At the ML-r2SCAN level, non-crystalline tungsten-silicon (46 at.% W and 54 at.% Si) (remark: a learned potential made the glass; the modulus is about 15% above a fully relaxed glass's) shows a Young's modulus of 208 GPa. According to ML-r2SCAN+rVV10, non-crystalline silver-antimony-selenium-sulfur (16 at.% Ag, 29 at.% Sb, 3 at.% Se and 52 at.% S) (remark: a learned potential made the glass) has a Young's modulus of 26.4 GPa.